{"formula": "Sr-terminated strontium zirconate (101) with a nickel monoaluminide (110) overlayer", "xc": "ML-r2SCAN+rVV10", "remark": "this method failed a lab check", "work of interfacial separation per unit area [J/m²]": 1.32}
{"formula": "Ta-terminated tantalum diboride (0001) with a nickel monoaluminide (110) overlayer", "xc": "ML-r2SCAN+rVV10", "remark": "this method failed a lab check", "work of interfacial separation per unit area [J/m²]": 4.49}